| crystal | method | interlayer distance at the interface [angstrom] |
|---|---|---|
| CuAu (101)–PdSi (111) (MnP structure) interface | ML-r2SCAN+rVV10 | 1.7 |
| Cu₃Au (111)–B-terminated VB₂ (0001) (aluminium diboride structure) interface | ML-r2SCAN+rVV10 | 2.0 |
| NiAl (110)–TiSi₂ (001) (C54 structure) interface | ML-r2SCAN+rVV10 | 2.1 |
| Al (111)–Si-terminated CoSi (111) (FeSi structure) interface | ML-r2SCAN+rVV10 | 1.4 |
| Ir (111)–B-terminated AlB₂ (101̄4) (aluminium diboride structure) interface | ML-r2SCAN+rVV10 | 1.7 |
| Ca (111)–Zr-terminated Zr₂SnC (0001) (211 MAX structure) interface | ML-r2SCAN+rVV10 | 3.0 |
| TiAl (101)–Si₃N₄ (0001) (α-silicon nitride structure) interface | ML-r2SCAN+rVV10 | 1.6 |
| Ir (001)–TaC (110) (rock salt structure) interface | ML-r2SCAN+rVV10 | 2.0 |
| Bi (0001)–Ga-terminated Ti₂GaC (0001) (211 MAX structure) interface | ML-r2SCAN+rVV10 | 2.5 |
| Rh (111)–Ta₂B (101) (CuAl2 structure) interface | ML-r2SCAN+rVV10 | 1.8 |
| Ir (111)–TaN-terminated Ta₂N (1̄21̄1) (ε-Fe2N structure) interface | ML-r2SCAN+rVV10 | 2.2 |
| Pb(001) on LaB6(111) (calcium hexaboride structure) | ML-r2SCAN+rVV10 | 2.5 |